Q: What does ML-r2SCAN give for SrRbBO3 (space group P-1)?
A: The high-frequency dielectric constant ε_∞ is 2.69.

Q: What does ML-r²SCAN+rVV10 give for LuVPo2BiMoCl8 (space group C2)?
A: The B_0 is 18.9 GPa.

Task: estimate the ML-r²SCAN+rVV10 with HSE06 band edges result for a TiIr3(100) contact to Bi12SiO20(100) (remark: this method failed a lab check).
Answer: n-SBH 1.05 eV

Task: estimate the ML-r2SCAN result for a film of BaSi on InGaP2(001).
Answer: energy per unit interface area -0.66 J m⁻²

Task: estimate the ML-r²SCAN+rVV10 result for C15H13AgN8O3 (space group P-1).
Answer: CBM effective mass 6.8 m_0

Task: estimate the ML model of an optimally tuned hybrid with spin-orbit coupling result for Ag2PoB6O13 (space group P-62c).
Answer: estimated E_gap 2.82 eV

Q: What does ML-r²SCAN+rVV10 give for Ba5InSe6 (space group C2/m)?
A: The estimated E_gap is 0.04 eV.

Task: estimate the ML-r²SCAN+D3 result for amorphous Ge21Si24Sb10S45 (remark: a learned potential made the glass).
Answer: E_form -0.29 eV atom⁻¹

Task: estimate the ML-r²SCAN+rVV10 with HSE06 band edges result for Sr2ZnN2(001) deposited on AgGaTe2(110).
Answer: band offset VBM(Sr2ZnN2) − VBM(AgGaTe2) 0.31 eV

Q: What does ML-HSE06+SOC give for In0.0625Al0.1875Ga0.75As/GaAsSb (Sb content 43.75%), strained to GaAs (001) (remark: this method failed a lab check)?
A: The band offset CBM(GaAs0.5625Sb0.4375) − CBM(In0.0625Al0.1875Ga0.75As) is 0.09 eV.

Task: estimate the ML-r2SCAN result for BaNa4ZnSi4O12 (space group P-1).
Answer: estimated E_gap 4.74 eV

Q: What does ML-r2SCAN give for CrBa on amorphous HfO2 (remark: a learned potential made the glass; this method failed a lab check)?
A: The effective gate work function φ_m,eff is 3.30 eV.

Task: estimate the ML-r²SCAN on a learned potential's paths result for W migration by the interstitial mechanism in WO3 (space group Pm-3m) (charge: 1, path: the easiest).
Answer: migration barrier 1.66 eV

Task: estimate the ML-HSE06+SOC result for AlSb/AlAsSb (Sb content 87.5%), strained to GaSb (001) (remark: this method failed a lab check).
Answer: band offset CBM(AlAs0.125Sb0.875) − CBM(AlSb) -0.04 eV

Task: estimate the ML-r2SCAN result for Sn2Ir3Zn2 (space group Pmm2).
Answer: plasma energy ħω_p 4.98 eV

Q: What does ML-r²SCAN+rVV10 give for a film of Rh(111) on Ni2B(101) (remark: this method failed a lab check)?
A: The interface separation energy is 4.65 J m⁻².

Q: What does ML-r²SCAN with HSE06 band edges give for O vacancy in Sr8PtSi2O14 (space group C2) (in the growth that favours it most) (remark: further charges may be stable)?
A: The E_form (E_F at midgap) is 1.39 eV.

Q: What does ML-r2SCAN give for Ti3Pt/Al2O3, interfacial oxygen 2 nm⁻² (remark: a learned potential made the glass; this method failed a lab check)?
A: The effective gate work function φ_m,eff is 3.82 eV.

Task: estimate the ML-r²SCAN+U result for Cs2VF4 (space group I4/mmm) (remark: without LO-TO splitting).
Answer: highest Γ-point phonon frequency 386 cm⁻¹

Task: estimate the ML-HSE06 result for the H interstitial (H_i) in lead diselenide (PbSe2) (space group Pa-3) (remark: further charges may be stable).
Answer: ε(0/-) − E_v 0.00 eV

Task: estimate the ML-r²SCAN+rVV10 result for R32 Ni3Se2(10-11) on P63/mmc Nb2GaC(10-10) (remark: this method failed a lab check).
Answer: work of separation per unit area 1.63 J m⁻²

Q: What does ML-r2SCAN give for Th3PbO8 (space group I-43m)?
A: The formation energy per atom is -3.32 eV atom⁻¹.

Task: estimate the ML model of a dielectric-dependent hybrid+SOC result for CaSn0.75Ge0.25O3/Ca0.5Pb0.5SnO3 on KTaO3(001) (remark: this method failed a lab check).
Answer: band offset VBM(CaSn0.75Ge0.25O3) − VBM(Ca0.5Pb0.5SnO3) -1.33 eV

Q: What does ML-r²SCAN with HSE06's shift give for a-Lu0.88Al0.12O0.422N0.719 (remark: a learned potential made the glass; this method failed a lab check)?
A: The estimated Tauc gap is 3.00 eV.